Within ML-r2SCAN+rVV10, quasi-harmonic to first order, CeS<sub>18</sub>Sn<sub>6</sub>Zr<sub>2</sub> (#11) is found to have an average linear CTE at 300 K (r2SCAN) of 11 ppm/K. Within ML-r2SCAN, quasi-harmonic to first order, Co<sub>2</sub>PmSi<sub>2</sub> (#139) is found to have an average linear CTE at 300 K (r2SCAN) of 9 ppm/K. Within ML-DFT-r2SCAN, Al<sub>4</sub>InN<sub>5</sub> (#82) is found to have an orientation-averaged linear expansion coefficient α(300 K) of 3 ppm/K. Within ML-r2SCAN, quasi-harmonic to first order, O<sub>4</sub>SZn<sub>5</sub> (#194) is found to have an average linear CTE at 300 K (r2SCAN) of 6 ppm/K. As<sub>3</sub>Ga<sub>4</sub>P (#26) was studied in ML-r2SCAN+rVV10, where its orientation-averaged linear expansion coefficient α(300 K) equals 6 ppm/K. Within ML-r2SCAN, quasi-harmonic to first order, GaGeNSc<sub>3</sub> (#217) is found to have an average linear CTE at 300 K (r2SCAN) of 11 ppm/K. Y3Al2Ga3O12 (Ia-3d) was studied in ML-r2SCAN, quasi-harmonic to first order, where its average linear CTE at 300 K (r2SCAN) equals 7 ppm/K. Within ML-r2SCAN, quasi-harmonic to first order, InCd4 (I4/m) is found to have an average linear CTE at 300 K (r2SCAN) of 26 ppm/K.